Machine-learning estimates, not calculations

Crystal; Functional; Remark; Work of separation [J/m²]
V2AlC(0001) (P63/mmc)/Hf2Ge(101) (I4/mcm) interface; ML-r2SCAN+rVV10; -; 3.93
Fd-3m Ge(100) on P21/c TaON(111); ML-r2SCAN+rVV10; -; 1.2
YPt3(100) (Pm-3m)/ZrSiS(001) (P4/nmm) interface; ML-r2SCAN+rVV10; -; 1.78
PtGe2(110) (Pnnm)/TiO(20-1) (C2/m) interface; ML-r2SCAN+rVV10; -; 2.25
Cu6Sn5(100) (C2/c)/CdS(110) (F-43m) interface; ML-r2SCAN+rVV10; this method failed a lab check: work of separation; 0.92
TbZn(100) (Pm-3m)/NbP(001) (I41md) interface; ML-r2SCAN+rVV10; -; 3.55
LuPd(100) (Pm-3m)/NaBiO3(0001) (R-3) interface; ML-r2SCAN+rVV10; this method failed a lab check: work of separation; 7.47
Ca3BN3(110) (P4/mmm)/Nb2O5(100) (C2/c) interface; ML-r2SCAN+rVV10; -; 1.58
MgSe(100) (Fm-3m)/InSbS3(001) (Pnma) interface; ML-r2SCAN+rVV10; -; 0.35
Pnma Ir2Si(100) on Fm-3m Rh(110); ML-r2SCAN+rVV10; -; 5.09
Ta2Si(101) (I4/mcm)/Pt2Si3(0001) (P63/mmc) interface; ML-r2SCAN+rVV10; -; 3.59
CuSe2(101) (Pnnm)/CdAs2O6(10-11) (P-31m) interface; ML-r2SCAN+rVV10; this method failed a lab check: work of separation; 0.3
Ti2N(210) (P42/mnm)/TaN(100) (Fm-3m) interface; ML-r2SCAN+rVV10; -; 3.75
CoAl(111) (Pm-3m)/Gd3BiO3(20-1) (C2/m) interface; ML-r2SCAN+rVV10; this method failed a lab check: work of separation; 2.86
Fe3Al2Si4(010) (Cmcm)/Li2S(111) (Fm-3m) interface; ML-r2SCAN+rVV10; this method failed a lab check: work of separation; 0.95
AlAs(100) (F-43m)/SrZnO2(001) (Pnma) interface; ML-r2SCAN+rVV10; -; 1.95